NiSi2/AlGaSb2 (110) interface
functional: ML-r2SCAN
interfacial energy: 0.83 J m⁻²

K2MgMo2O8·2H2O in P-1
functional: ML-r2SCAN
εs: 6.50